| crystal | symmetry | functional | plasma frequency [eV] |
|---|---|---|---|
| Ca₂AuC₂ | P4/mmm | ML-r2SCAN | 4.0 |
| Lu₉Sc₉In₃Au₃N₄ | C2 | ML-r2SCAN | 1.6 |
| LaAlGe₂ | Cm | ML-r2SCAN | 2.6 |
| Sc2Al3 | Pm | ML-r2SCAN | 3.3 |